Task: estimate the ML-DFT (r2SCAN) result for CsInSnF6 (space group Pm, No. 6).
Answer: electron effective mass me* along the c direction 1.00 m₀

Task: estimate the ML-r²SCAN+U result for Mn7GeO12 (space group I41/acd, No. 142).
Answer: electron effective mass me* along the c direction 2.54 m₀

Q: What does ML-r²SCAN+rVV10 give for C3H10K3NO3Pb (space group C2, No. 5)?
A: The electron effective mass me* along the c direction is 1.01 m₀.

Q: What does ML-DFT (r2SCAN) give for Ac2S3O (space group C2, No. 5)?
A: The electron effective mass me* along the c direction is 0.83 m₀.